Surrogate-model predictions

R-3m HgIn(10-14) on P42/nmc HfO2(101) by estimated r2SCAN+rVV10 (remark: this method failed a lab check: work of separation) → W_sep 0.63 J/m²
potassium aurate (011)/hafnium silicate (101) by estimated r2SCAN+rVV10 → W_sep 0.99 J/m²
tetragonal molybdenum dioxide (001)/aluminum(111) by estimated r2SCAN+rVV10 → W_sep 2.08 J/m²
aluminum(111) on dimolybdenum nitride (101) by estimated r2SCAN+rVV10 (remark: this method has passed no lab check, and failed one on pairs that react) → W_sep 3.12 J/m²
copper tungsten sulfide (001)/rubidium auride oxide (100) by estimated r2SCAN+rVV10 → W_sep 0.44 J/m²
palladium(110)/Cu2CdSiS4(110) by estimated r2SCAN+rVV10 (remark: this method failed a lab check: work of separation) → W_sep 1.62 J/m²
tantalum dioxide (110)/strontium oxide (100) by estimated r2SCAN+rVV10 (remark: this method failed a lab check: work of separation) → W_sep 1.49 J/m²
CuAu(001)/Ru5Si3(010) by estimated r2SCAN+rVV10 → W_sep 3.52 J/m²